# Approximate values from a learned model for real and hypothetical materials (not simulated directly)

compound; space group; case; method; remark; result
(001)-oriented GeSbS surface; P21/c, #14; -; ML-r2SCAN+rVV10; -; VBM depth below vacuum 5.2 eV
a-Te46As36Ge18; -; -; ML-r2SCAN+D3; a learned potential made the glass; ΔE_f 0.1 eV/atom
ZrCu14Si; Amm2; -; ML-r2SCAN; -; estimated band gap E_g 0.0 eV
Ga2Al2GeSb2Te; P222; -; ML-r2SCAN; -; bulk modulus K 54 GPa
NbAgSO2; P31, #144; -; ML-r2SCAN; -; isotopically pure average lattice thermal conductivity at 300 K (r2SCAN, BTE) 1.8 W/m·K
largely disordered BaZr on top of a-Al2O3, interfacial oxygen 4.5 nm⁻²; -; -; ML-r2SCAN; "a learned potential made the glass; this method failed a lab check"; effective work function 3.0 eV
Li2Be3GeTe3Se2S; P-1, #2; -; ML-G0W0 with spin-orbit coupling; -; estimated band gap E_g 2.5 eV
magnesium tin phosphide (Mg6Sn3P8); R3m, #160; -; ML-HSE06; -; high-frequency dielectric constant 7.9
amorphous La64Al25Zr11 oxide; -; -; ML-r2SCAN+rVV10; a learned potential made the glass; mass per unit volume 5.6 g/cm3
Au (gold); -; dilute Sb solute; ML-r2SCAN; -; enthalpy of dissolution of the solute from its elemental form 0.6 eV
a-ZnO-SiO2-Ga2O3 (molar ratio 77:16:7); -; -; ML-r2SCAN+rVV10; a learned potential made the glass; mass per unit volume 4.9 g/cm3
yttrium manganese indium nitride (Y3Mn2InN3); Cmcm, #63; -; ML-r2SCAN; -; estimated band gap E_g 0.0 eV
Li4LuHf2Cl2F13; P-1; -; ML-HSE06; -; estimated band gap E_g 6.8 eV
Pt with C in solid solution (750 K); -; -; ML-r2SCAN; -; Gibbs energy of GB segregation -0.3 eV
Ba2MgV3B3O15; I-4, #82; potassium at the barium position; ML-DD-RSH-CAM; further charges may be stable; E(0/-) - E_VBM 2.1 eV
Fe64Ge23B13 metallic glass; -; -; ML-r2SCAN; a learned potential made the glass; mass per unit volume 7.5 g/cm3